At the ML-r2SCAN+rVV10 level, O₁₁H₂₁PbCl₄N₂ (space group Cmc2₁, orthorhombic) shows an electron effective mass along c of 3 mₑ.

According to ML-r2SCAN with HSE06 band edges, Cu on Mg's site in MgO (space group Fm-3m) (remark: further charges may be stable) has an Ec − ε(+/0) of 5.0 eV.